These calculated values have been blurred a little, so none is exact.

Approximate r2SCAN+rVV10 with HSE06 band edges puts the barrier height for holes going from CsH to AcOBr for Fm-3m CsH(100) on P4/nmm AcOBr(001) at 3.8 eV.
For InP/GaAs0.5Sb0.5 on InP(001), the barrier height for electrons going from InP to GaAs0.5Sb0.5 at the approximate HSE06 + spin-orbit coupling level of theory is about 0.16 eV.
Using approximate DFT (r2SCAN), we find that the segregation energy E_seg from the In0.5Ga0.5As interior for Si_Al, Si_Ga or Si_In at the In0.5Al0.5As/In0.5Ga0.5As(001) interface (0.72×10¹⁴ atoms/cm²) is 0.09 eV.
The binding energy (positive = bound) for C_Ge^0 + Sn_Ge^0 -> (C_Ge–Sn_Ge)^0 that approximate DFT (r2SCAN) assigns to a defect pair of substitutional Sn and substitutional C in Ge is 0.34 eV.
Within the approximate DFT (r2SCAN) approximation, the energy change on moving the impurity from bulk germanium to the interface for Bi_Ge or Bi_Si at the Ge/Si(001) interface (1.69×10¹⁴ atoms/cm²) takes the value about 0.0 eV.
Q: What is the approximate hybrid DFT (HSE06) segregation energy E_seg from the Si0.75Ge0.25 interior for selenium substituted for germanium or silicon at the interface of Si0.75Ge0.25 grown on Si(001) (1.69×10¹⁴ atoms/cm²) (remark: the alloy is an ordered stand-in)? A: -0.01 eV.
